Estimates, from a fitted model

In BiS0.83Se0.17I the ML-estimated band gap E_g is 1.24 electronvolts at room temperature. In NdTe2S the ML-estimated formation enthalpy is -1.3 eV/at. at room temperature. In GaY4As5S15 the ML-estimated band gap E_g is 2.73 electronvolts at room temperature. In CsB3P2S10 the ML-estimated band gap E_g is 3.41 electronvolts at room temperature. In Mg2Y0.15In0.85SbO6 (R3) the ML-estimated band gap E_g is 4.51 electronvolts at room temperature. In barium digermanate the ML-estimated formation enthalpy is -2.3 eV/at. at room temperature. In Nb3Y6Sr6HO23 the ML-estimated mean atomic volume is 13.30 Å³ at room temperature. In Ge4Tl2O9 the ML-estimated mean atomic volume is 13.99 Å³ at room temperature. In Na0.98Fe0.35Co0.65O2 the ML-estimated thermal expansion coefficient is 5.2 10⁻⁶/K at room temperature. In SiC0.96Hf0.04 (R3m) the ML-estimated band gap E_g is 1.72 electronvolts at room temperature. In lanthanum orthoantimonate the ML-estimated bulk modulus is 93 GPa at room temperature. In NaYbV1.9Sc0.1S6 the ML-estimated band gap E_g is 0.50 electronvolts at room temperature.